Estimates for ideal, clean interfaces

Q: What does ML-predicted r2SCAN+rVV10 give for PtCoO₂(0001) on top of LaNbO₄(010) (remark: this method failed a lab check: work of separation)?
A: The interface separation energy is 2.04 J/m2.